A fitted model's guesses (not first-principles results).

[ML-r2SCAN+U shifted to the HSE06 gap] WP₄O₁₂ (No. 2): predicted energy difference ΔE (absorption onset minus band gap) = 1.08 eV
[ML-r2SCAN shifted to the HSE06 gap] AgMn₂GaTe₄ (No. 121): predicted energy difference ΔE (absorption onset minus band gap) = 0.16 eV